Surrogate-model predictions

rutile-type IrO2(110)/orthorhombic NbB(010) | estimated r2SCAN+rVV10 | separation work 5.2 J m-2